Estimated by a model fitted to DFT

ML-r²SCAN+rVV10 gives P63/m Nb3S4(11-20) on I4/mmm In(101) an ideal work of separation (W_sep) of 0.91 J m⁻².
ML-r²SCAN+rVV10 gives a PdCu₃(110)/BaMoO₄(101) stack (remark: this method failed a lab check: work of separation) an ideal work of separation (W_sep) of 0.9 J m⁻².
ML-r²SCAN+rVV10 gives a BeO(0001)B/SrMnO₃(111) stack an ideal work of separation (W_sep) of 2.01 J m⁻².
ML-r²SCAN+rVV10 predicts that an YNiBi(100)/4H SiC(101̄0) stack has an ideal work of separation (W_sep) of 2.46 J m⁻².